Estimated by a model fitted to DFT

| Crystal | Space group | Case | Theory | Result |
|---|---|---|---|---|
| rock salt MgO | - | complex of aluminum on the magnesium site and beryllium on the magnesium site (Al(Mg)–Be(Mg)) | ML-predicted HSE06 | E_bind for Al(Mg)⁺¹ + Be(Mg)⁻¹ + e⁻ → (Al(Mg)-Be(Mg))⁻¹ (positive means attraction) 0.74 eV |
| hafnon (HfSiO4) | - | complex of boron on the silicon site and gallium on the hafnium site (B(Si)–Ga(Hf)) | ML-HSE06 | E_bind for B(Si)⁰ + Ga(Hf)⁰ → (B(Si)-Ga(Hf))⁰ (positive means attraction) 1.17 eV |
| diamond-cubic C | Fd-3m | vacancy-mediated bismuth diffusion on the carbon sublattice, 1+ charge state | ML-r2SCAN | migration barrier 11.2 eV |
| α-Al2O3 | - | complex of carbon on the oxygen site and tin on the aluminum site (C(O)–Sn(Al)) | ML-predicted HSE06 | E_bind for C(O)⁻² + Sn(Al)⁺¹ → (C(O)-Sn(Al))⁻¹ (positive means attraction) 2.7 eV |